A fitted model's guesses for known or invented materials (not simulated directly).

- CaLaRu$_6$B$_4$ (No. 47): ML-r2SCAN meta-GGA K$_0$ 205 GPa
- LaYPd(101) surface (No. 62): ML-RPBE energy of oxygen adsorption with the revised Perdew–Burke–Ernzerhof (RPBE) functional -3.24 eV